Machine-learning estimates, not calculations

crystal, space group, system, theory, remark, result
GeO2, P3121, "mobile interstitial Ag in the +2 charge state, α-quartz", ML-HSE06, -, long-range migration barrier 0.22 eV
α-quartz SiO2, -, F interstitial adjacent to one C atom in an interstitial position, estimated HSE06, -, complex binding energy with E_F at the valence band's top 1.01 eV
ZrSiO4, I41/amd, complex of C at a site normally held by O and the Ge_Si substitutional defect at nearest-neighbour separation, ML-predicted HSE06, -, binding energy of the complex formed via C_O(+4) + Ge_Si(0) → C_O–Ge_Si(+4) 1.41 eV
CaF2, Fm-3m, substitutional Sr on the Ca site as a nearest neighbour of the F monovacancy, ML-estimated HSE06, -, pair binding energy (Sr_Ca(0) + v_F(-1) → Sr_Ca–v_F(-1)) 0.28 eV
bixbyite Sc2O3, -, complex of a Nb_Sc substitution and a beryllium atom at an interstitial site, ML-estimated HSE06, shallow levels aren't counted, energy of the +3/+2 transition above the valence band top 3.46 eV
WS2, P63/mmc, "Sb migration by the interstitial mechanism, bulk 2H, charge +3", ML-estimated HSE06, -, kinetic barrier to long-range diffusion 1.53 eV
zinc-blende GaAs, F-43m, As_Ga substitutional defect as a nearest neighbour of substitutional Ca on the Ga site, surrogate HSE06, -, E_B (neutral) 1.25 eV
polar orthorhombic HfO2, Pca21, complex of interstitial Li and a Li interstitial, estimated HSE06, shallow levels aren't counted, ε(+2/0) above the valence band maximum 5.21 eV
diamond cubic Si, -, extra Na atom between lattice sites and N occupying one Si site side by side, surrogate HSE06, -, complex binding energy with E_F at the valence band's top -0.16 eV
hexagonal GaN, -, complex of the F-on-N substitution and S at a site normally held by N at nearest-neighbour separation, ML-estimated HSE06, shallow levels aren't counted, +3/+1 level relative to the VBM 1.94 eV
bixbyite In2O3, -, complex of an As_In substitution and S at an O site, ML-estimated HSE06, shallow levels aren't counted, transition level above valence band (+4/+2) 0.97 eV
zinc-blende AlAs, -, substitutional niobium on the aluminum sublattice paired with silicon substituting for aluminum, ML-estimated HSE06, -, E_B (neutral) 0.43 eV
wurtzite ZnO, -, substitutional Cl on the O site in the first coordination shell of substitutional P on the Zn site, ML-HSE06, -, stabilization energy of the pair in Cl_O(+1) + P_Zn(+3) → Cl_O–P_Zn(+4) -1.72 eV
monoclinic ZrO2, -, Ca substituting for Zr as a nearest neighbour of the In_Zr substitutional defect, ML-HSE06, shallow levels aren't counted, transition level above valence band (0/-1) 0.84 eV
"SiGe, ordered as zinc blende (the real alloy is random)", -, Bi on Ge's site next to Pd on Si's site, estimated HSE06, -, binding energy of the neutral pair 1.15 eV
germanium, -, interstitial Ge next to interstitial Ni, ML-estimated HSE06, -, binding energy for E_F pinned at mid-gap 0.44 eV